Predictions of a model fitted to DFT for possibly hypothetical materials.

At the ML-r2SCAN+rVV10 level, tetragonal scandium thallium copper oxide (Sc$_{17}$Tl$_{14}$CuO$_8$) (space group P4/mmm) shows a predicted band gap of 0.00 eV. According to ML-r2SCAN+rVV10, a (103)-oriented tetragonal NiSi$_3$P$_4$ surface (space group I$\bar{4}$2m) has a surface energy of 1.18 J/m². According to ML-r2SCAN+U, ScTe4O12 (space group P-42c) has a formation energy of -1.43 eV per atom. According to ML-DFT (r2SCAN), monoclinic K$_2$Sr$_2$PoO$_6$ (space group C2/m) has a hole mass of 5.5 m_e. According to ML-DFT (r2SCAN), orthorhombic intermetallic CuIrMg$_6$ (space group Cmmm) has a shear modulus of 31.8 GPa. At the ML-DD-RSH-CAM level, V vacancy in BaCa2V2O8 (space group R-3) (remark: further charges may be stable) shows a transition level above valence band (+1/0) of 3.83 eV. According to ML-r2SCAN+rVV10, Os(0001)/1L-WSi$_2$N$_4$ has a unrelaxed work of separation of 0.45 J/m². At the ML-hybrid DFT (HSE06) level, F on O's site in Li3TaO4 (space group C2/c) (remark: further charges may be stable) shows a transition level above valence band (0/-1) of 5.36 eV. According to ML-hybrid DFT (HSE06), tetragonal Cs$_2$Ac$_2$HfTh$_3$O$_{12}$ (space group I4/mmm) has a predicted band gap of 4.63 eV. At the ML-DFT (r2SCAN) level, orthorhombic scandium indium selenide (ScIn$_2$Se$_4$) (space group Imma) shows a predicted band gap of 0.00 eV. According to ML-r2SCAN+rVV10, WSi$_2$(110)/1L-BiOCl has a unrelaxed work of separation of 0.50 J/m². At the ML-HSE06 + spin-orbit coupling level, the interface of CdS with Al$_{0.75}$In$_{0.25}$As (substrate: Al$_{0.5625}$Ga$_{0.4375}$Sb(001)) (remark: this method failed a lab check) shows an electron barrier from the first layer into the second of 0.64 eV. At the ML-DFT (r2SCAN) level, tetragonal niobium copper telluride (Nb$_5$Cu$_5$Te$_2$) (space group P$\bar{4}$m2) shows a predicted band gap of 0.00 eV. At the ML-r2SCAN with HSE06 band edges level, Mn on Ge's site in ZnGeS3 (space group R3c) (in the growth that favours it most) (remark: further charges may be stable) shows a formation energy with Fermi level in mid gap of 0.33 eV. At the ML-DFT (r2SCAN) level, the Ru$_3$Lu–a-HfO$_2$ interface (remark: a learned potential made the glass; this method failed a lab check) shows an effective work function of 3.84 eV. According to ML-r2SCAN+rVV10, tetragonal yttrium copper antimonide (YCu$_3$Sb$_3$) (space group P4/nmm) has a formation energy of -0.31 eV per atom.